1. Ca2MgMnSe4 (#10): ML-r2SCAN E_form -1.71 eV atom⁻¹
2. amorphous Ta0.7Al0.3O2.2 on Si: ML-r2SCAN with hybrid band edges (remark: a learned potential made the glass; this method failed a lab check) conduction band discontinuity ΔEc (positive if higher in Ta0.7Al0.3O2.2) 0.76 eV
3. K4Sn6GeBi8 (#166): ML-r2SCAN+rVV10 G 12.6 GPa
4. Fr2NaBiBr6 (Fm-3m): ML-HSEsol predicted VBM–CBM gap 3.86 eV
5. CdAl4As4Se (#160), selenium-site nitrogen, Δμ at the growth limit of lowest defect ΔHf: ML-r2SCAN with HSE06 band edges (remark: further charges may be stable) formation energy (EF = Eg/2) 2.20 eV
6. amorphous Fe50Zn50 oxide: ML-r2SCAN with HSE06's shift (remark: a learned potential made the glass; this method failed a lab check) predicted Tauc gap energy ET 3.30 eV
7. ZrSi2(010)/Ru2B3(10-12): ML-r2SCAN+rVV10 (remark: this method failed a lab check) interfacial work of separation 4.07 J/m²
8. SrTiO3/BiGa0.25Sc0.75O3 on GdScO3(001): an ML model of a dielectric-dependent hybrid+SOC (remark: this method failed a lab check) conduction band discontinuity ΔEc (positive if higher in BiGa0.25Sc0.75O3) 0.70 eV